Surrogate-model predictions

| formula | functional | remark | work of separation [J/m²] |
|---|---|---|---|
| Cmcm CaAg(111) on P63/mmc NbSe2(0001) | ML-predicted r2SCAN+rVV10 | - | 1.84 |
| P63/mmc Zr(0001) on I4/mcm Nb5Ge3(101) | ML-predicted r2SCAN+rVV10 | - | 3.81 |
| rhombohedral Pd20Te7(11-20)/trigonal La2O3(0001) interface | ML-predicted r2SCAN+rVV10 | this method failed a lab check: work of separation | 0.85 |
| cubic NaCl(100)/rhombohedral Sr3P2O8(0001) interface | ML-predicted r2SCAN+rVV10 | - | 0.4 |
| Im-3m Li(110) on Cmcm V2B3(010) | ML-predicted r2SCAN+rVV10 | - | 2.45 |
| orthorhombic Ru2Si(010)/cubic LaZn(110) interface | ML-predicted r2SCAN+rVV10 | - | 3.33 |
| fcc Rh(111)/MAX-phase Zr2InN(0001) interface | ML-predicted r2SCAN+rVV10 | - | 5.91 |
| P4mm BaTiO3(100) on Cmce KO(110) | ML-predicted r2SCAN+rVV10 | - | 1.36 |
| film of Ir(001) on rock salt-structured TiC(001) | ML-predicted r2SCAN+rVV10 | this method has passed no lab check, and failed one on pairs that react | 3.97 |
| I4/mmm In(001) on Im-3m Nb(110) | ML-predicted r2SCAN+rVV10 | - | 2.59 |
| cubic RhSi(110)/rhombohedral Y6WO12(01-12) interface | ML-predicted r2SCAN+rVV10 | this method failed a lab check: work of separation | 1.9 |
| monoclinic Ta2Se3(10-1)/cubic YZn(110) interface | ML-predicted r2SCAN+rVV10 | - | 1.68 |
| Fm-3m Cu(111) on P63/mmc Re(10-10) | ML-predicted r2SCAN+rVV10 | - | 4.01 |
| α-Th(100)/orthorhombic IrSi(011) interface | ML-predicted r2SCAN+rVV10 | - | 3.71 |
| hexagonal K3P(0001)/monoclinic Nb2O5(100) interface | ML-predicted r2SCAN+rVV10 | - | 0.72 |
| film of Cd(0001) on rutile-structured RuO2(100) | ML-predicted r2SCAN+rVV10 | this method has passed no lab check, and failed one on pairs that react | 1.14 |